Estimated by a model fitted to DFT

{"compound": "RbN3(001) [I4/mcm] on a PbSe(100) [Fm-3m] substrate", "method": "ML-predicted r²SCAN+rVV10", "work of separation [J/m^2]": 0.32}
{"compound": "LaZn(111) [Pm-3m] on a Fe4N(111) [Pm-3m] substrate", "method": "ML-predicted r²SCAN+rVV10", "work of separation [J/m^2]": 2.98}
{"compound": "ThIr5(11-21) [P6/mmm] on a Na3Sb(0001) [P63/mmc] substrate", "method": "ML-predicted r²SCAN+rVV10", "remark": "this method failed a lab check: work of separation", "work of separation [J/m^2]": 1.68}
{"compound": "Cmcm YGe(111) on I41/amd SrCu2O2(100)", "method": "ML-predicted r²SCAN+rVV10", "remark": "this method failed a lab check: work of separation", "work of separation [J/m^2]": 1.39}
{"compound": "PtGe2(010) [Pnnm] on a Cu2CdGeSe4(001) [I-42m] substrate", "method": "ML-predicted r²SCAN+rVV10", "remark": "this method failed a lab check: work of separation", "work of separation [J/m^2]": 0.86}
{"compound": "Cr3C(010) [Pnma] on a Ta2AlC(0001) [P63/mmc] substrate", "method": "ML-predicted r²SCAN+rVV10", "work of separation [J/m^2]": 6.25}
{"compound": "Co(110) [Fm-3m] on a RbAgO(101) [I4/mmm] substrate", "method": "ML-predicted r²SCAN+rVV10", "remark": "this method failed a lab check: work of separation", "work of separation [J/m^2]": 1.27}
{"compound": "Cu3Au(100) [Pm-3m] on a Ti8C5(01-12) [R-3m] substrate", "method": "ML-predicted r²SCAN+rVV10", "work of separation [J/m^2]": 3.01}
{"compound": "GaAs(100) [F-43m] on an AgCl(110) [Fm-3m] substrate", "method": "ML-predicted r²SCAN+rVV10", "work of separation [J/m^2]": 1.1}
{"compound": "PdCoO2(0001) [R-3m] on a BeSe(111)A [F-43m] substrate", "method": "ML-predicted r²SCAN+rVV10", "remark": "this method failed a lab check: work of separation", "work of separation [J/m^2]": 2.45}
{"compound": "Pbca HfO2(010) on R-3 ZnPdF6(01-12)", "method": "ML-predicted r²SCAN+rVV10", "work of separation [J/m^2]": 1.66}
{"compound": "Au(111) [Fm-3m] on a NbAs2(10-1) [C2/m] substrate", "method": "ML-predicted r²SCAN+rVV10", "work of separation [J/m^2]": 1.56}